Estimates, from a fitted model

Columns: ML-estimated band gap [electron volts]; ML-estimated enthalpy of formation [eV/atom]; ML-estimated static relative permittivity
Eu2CdTi2S6O is 1.2, -1.9, 26
La3AlCuSe7 is 2.0, -1.7, 15
Bi0.5Sb1.5Te2S is 0.33, -0.18, 130
NaInTe2S6 is 2.0, -0.40, 18
As0.02Sb0.98BiPbS4 is 1.3, -0.37, 100
Dy2Y3Si3Ag3O15 is 3.9, -3.0, 12
K3Al2H9 is 4.8, -0.29, 6.2
PRhS2 is 1.9, -0.60, 13
Gd2Mg2Si0.9Ge0.1Te7 (P-421m) is 1.1, -1.1, 16
Ba3Bi4S9 is 1.2, -1.1, 61
Pb0.85Ag0.15Se is 0.40, -0.44, 100
In2FeS3.79Se0.21 is 1.4, -0.69, 13
Cs2SnBr0.44Cl5.56 is 4.3, -1.8, 6.4
Zn2Si is 0.9, -0.06, 20
cubic LiNi2IO6 (Fm-3m, cubic) is 2.7, -1.2, 10
RbAlS2 is 4.6, -1.6, 7.4